Surrogate-model predictions

crystal	symmetry	case	method	remark	(1+/2+) defect level above the top of the valence band [eV]
monoclinic HfO2	P21/c	Nb on Hf's site next to W on Hf's site	ML-predicted HSE	shallow levels aren't counted	3.3
wurtzite AlN	P63mc	As on N's site next to Sr on Al's site	ML-estimated HSE	shallow levels aren't counted	1.25